Estimates, from a fitted model

# ML-estimated band gap [eV]; ML-estimated high-frequency relative permittivity; ML-estimated formation enthalpy [eV atom⁻¹]
Li4GaPt2SeF13: 2.98 2.5 -2.27
Sc0.2Zr0.5F3.8: 4.66 2.5 -3.23
BaCu2Ge0.54Sn0.46Se4: 1.65 7.2 -0.84
ZrAlBO4: 4.82 3.9 -3.26
ZrAgN2: 1.86 10 -0.84
GaB5S8(SH)2: 3.35 4.4 -0.51
LiV4As3O12: 1.20 4.3 -2.11
F2: 6.13 2.2 -0.22
AgIn5Te3S5: 1.48 6.6 -0.56
AlBiFe2O6: 2.22 5.3 -1.99
RbSc0.94In0.06Se2O6: 4.94 3.1 -1.93
K4(NbSe5)3: 1.57 6.3 -0.84
monoclinic TmNbO4 (#15): 4.87 4.5 -3.46
Al1.6Sc0.4K2Bi2S3Cl8: 2.53 3.8 -1.49
Cu3NbS3.07Se0.93: 2.40 5.9 -0.68
Nb2GeH5CBr3: 2.04 5.1 -0.53